Estimates for ideal, clean interfaces

estimated r2SCAN+rVV10 run on Pm-3m FeRh(100) on I-4 ZnGa2Te4(100) (remark: this method failed a lab check: work of separation) finished: work of separation = 1.5 J/m2
estimated r2SCAN+rVV10 run on orthorhombic BaAg2 (011) on top of tetragonal Mo5Ge3 (101) finished: work of separation = 1.8 J/m2
estimated r2SCAN+rVV10 run on hexagonal NbN (10-11) on top of hexagonal PdTe (10-10) finished: work of separation = 2.6 J/m2
estimated r2SCAN+rVV10 run on rhombohedral B13C2 (0001) on top of hexagonal C (0001) finished: work of separation = 0.9 J/m2